Calculated results with some random noise added

With approximate HSE06, we obtain for the nearest-neighbour configuration of H at an interstitial site and the Li-on-Mg substitution in MgO in Fm-3m a pair binding energy for a Fermi level at the conduction band's bottom of -0.4 eV.